Estimates, from a fitted model

For each compound: ML-estimated volume per atom [Å^3]; ML-estimated enthalpy of formation [eV per atom]; ML-estimated thermal conductivity κ [W/(cm K)]
Zr5H5NO: 11.00 -1.19 0.15
Al2Cd3Ti3O12: 11.09 -2.75 0.026
Bi2N5F11: 16.09 -1.31 0.010
I2WO3Cl4: 23.6 -0.88 0.011
CuAg2Ge2O6 (No. 15): 12.90 -1.22 0.020
Gd2Ga6Si4Pt: 19.24 -0.54 0.15
In2Te2WS10: 24.2 -0.36 0.011
BaYbGe4N7: 13.26 -0.70 0.076